Machine-learning estimates, not calculations

With ML-HSE, we obtain for the palladium–bismuth complex (Pd_Si–Bi_Si) in Si a complex binding energy (positive if bound) for Bi_Si^0 + Pd_Si^- ⇌ (Bi_Si-Pd_Si)^- of 0.79 eV.
Calculations on Ge on La's site next to Li on La's site in rhombohedral LaAlO3 (R-3c) with estimated HSE (remark: shallow levels aren't counted) yield an ε(3−/5−) − Ev of 5.24 eV.
Calculations on Re on Si's site next to interstitial Cr in Si2N2O (Cmc21) with ML-HSE yield a complex binding energy (positive if bound) for Re_Si^2+ + Cr_i^2+ ⇌ (Re_Si-Cr_i)^4+ of -1.95 eV.
Calculations on the chromium–chlorine complex (Cr_i–Cl_O) in bromellite (BeO) with ML-predicted HSE (remark: shallow levels aren't counted) yield an ε(−/3−) − Ev of 9.43 eV.
Calculations on the zinc–sodium complex (Zn_Sn–Na_Sn) in rutile SnO2 (P42/mnm, No. 136) with ML-estimated HSE yield a complex binding energy (positive if bound) for neutral defects of 1.76 eV.
With estimated HSE, we obtain for F on the O site next to Ge on the Ce site in cubic ceria a complex binding energy (positive if bound) for neutral defects of 0.78 eV.
Calculations on the silicon–gallium complex (Si_C–Ga_C) in cubic diamond (C) with ML-HSE yield a complex binding energy (positive if bound) for Ga_C^- + Si_C^0 ⇌ (Ga_C-Si_C)^- of -2.82 eV.
Calculations on migration of the germanium interstitial in bixbyite Sc2O3 (q = +4) with ML-r²SCAN yield a migration barrier of 2 eV.
Calculations on Ni migration by the interstitial mechanism in AlAs (F-43m) (zinc-blende, charge +2) with ML-HSE yield a migration barrier of 0.76 eV.
Calculations on migration of the cobalt interstitial in orthorhombic YF3 (q = +3) with ML-predicted r²SCAN yield a migration barrier of 2.07 eV.
Calculations on the silicon–antimony complex (Si_C–Sb_C) in 4H-SiC with ML-estimated HSE yield a complex binding energy (positive if bound) for Sb_C^+ + Si_C^0 ⇌ (Sb_C-Si_C)^+ of -0.12 eV.
Calculations on Hf on Si's site next to S on O's site in α-quartz SiO2 (P3221) with ML-estimated HSE (remark: shallow levels aren't counted) yield an Ec − ε(2+/+) of 6.55 eV.
Calculations on Mo on Zr's site next to Sb on Zr's site in monoclinic ZrO2 (P21/c) with ML-predicted HSE (remark: shallow levels aren't counted) yield an ε(2+/+) − Ev of 3.11 eV.
Calculations on Cl on O's site next to interstitial Fe in bixbyite In2O3 (Ia-3) with estimated HSE yield a complex binding energy (positive if bound) for Cl_O^+ + Fe_i^+ ⇌ (Cl_O-Fe_i)^2+ of -0.47 eV.
Calculations on migration of the silver interstitial in ordered zinc blende InGaAs2 (q = +2) with ML-estimated r²SCAN yield a migration barrier of 0.54 eV.
Calculations on the copper–calcium complex (Cu_i–Ca_Ga) in GaN (gallium nitride) with ML-predicted HSE (remark: shallow levels aren't counted) yield an Ec − ε(+/0) of 2.02 eV.
Calculations on Sn migration by the interstitial mechanism in GaP (F-43m) (zinc-blende, charge +1) with ML-predicted r²SCAN yield a migration barrier of 1.09 eV.
Calculations on Ba on Al's site next to interstitial C in α-Al2O3 (R-3c) with ML-predicted HSE (remark: shallow levels aren't counted) yield an ε(2−/3−) − Ev of 6.04 eV.
With estimated HSE, we obtain for the scandium–nitrogen complex (Sc_Hf–N_O) in monoclinic HfO2 (remark: shallow levels aren't counted) an ε(5+/4+) − Ev of 0.36 eV.
With ML-HSE, we obtain for the tellurium–lanthanum complex (Te_O–La_Ti) in anatase (TiO2) (remark: shallow levels aren't counted) an ε(7+/5+) − Ev of 1.08 eV.
With ML-r²SCAN, we obtain for vacancy-mediated tungsten diffusion on the silicon sublattice in fluorite-type CoSi2 a migration barrier of 2.23 eV.
With ML-estimated HSE, we obtain for the niobium–sodium complex (Nb_Zn–Na_Zn) in ZnSe (zinc selenide) (remark: shallow levels aren't counted) an Ec − ε(0/−) of 0.14 eV.
Calculations on Te on O's site next to Zn on Mg's site in MgO (Fm-3m) with ML-HSE (remark: shallow levels aren't counted) yield an ε(+/0) − Ev of 1.68 eV.
Calculations on the lithium–vacancy complex (Li_i–V_O) in beta-Ga2O3 with ML-estimated HSE (remark: shallow levels aren't counted) yield an ε(3+/+) − Ev of 2.39 eV.
With surrogate r²SCAN, we obtain for migration of the hafnium interstitial in AlN (aluminum nitride) (q = +2) a migration barrier of 1.99 eV.
With ML-HSE, we obtain for As on Ga's site next to Li on Ga's site in zinc-blende GaAs (F-43m) a complex binding energy (positive if bound) for EF at the CBM of 0.19 eV.
Calculations on migration of the silicon interstitial in cuprite Cu2O (q = -2) with ML-HSE yield a migration barrier of 0.91 eV.
Calculations on the nitrogen–sodium complex (N_i–Na_Hf) in hafnon (HfSiO4) with ML-predicted HSE (remark: shallow levels aren't counted) yield an ε(3−/4−) − Ev of 4.76 eV.
Calculations on migration of the nitrogen interstitial in bixbyite Y2O3 (q = +1) with ML-predicted r²SCAN yield a migration barrier of 1.59 eV.
With ML-predicted HSE, we obtain for the lithium–cadmium complex (Li_i–Cd_Hf) in monoclinic HfZrO4 (hafnium zirconium oxide) (Pc, No. 7) (an ordered alloy) a complex binding energy (positive if bound) for EF at midgap of 0.81 eV.
Calculations on migration of the iron interstitial in bulk 2H-WSe2 (q = +2) with ML-estimated r²SCAN yield a migration barrier of 0.87 eV.
With ML-HSE, we obtain for the silicon–chlorine complex (Si_Ge–Cl_O) in α-quartz GeO2 (P3121, No. 152) a complex binding energy (positive if bound) for Cl_O^0 + Si_Ge^0 ⇌ (Cl_O-Si_Ge)^0 of -0.19 eV.